According to ML-r2SCAN, La2Mo3O12 (space group C2/c, No. 15) (for T = 300 K) has an isotopically pure lattice thermal conductivity of 1.37 W/(m K).